ML estimates for known or invented materials (not simulated directly)

Calculations on Sr3AuAl3 (Imm2) with ML-DFT-r2SCAN yield a plasma frequency of 3.13 eV. Calculations on Ag2 Pt1 Se6 V3 (P-62m, hexagonal) with ML-DFT-r2SCAN yield a plasma frequency of 1.52 eV. With ML-DFT-r2SCAN, we obtain for Ag1 Nb1 S2 (P6<sub>3</sub>/mmc, hexagonal) a plasma frequency of 0.82 eV. Calculations on Al4 Au2 Ca3 Nb21 Re3 (P4/mmm, tetragonal) with ML-DFT-r2SCAN yield a plasma frequency of 2.99 eV.